# ML estimates for real and hypothetical materials

With ML-r2SCAN+rVV10 with HSE06 band edges, we obtain for a Co2MnSi(110) (Fm-3m) contact on GaSb(110) (F-43m), fit 2 (remark: this method failed a lab check) an electron barrier height of 0.20 eV.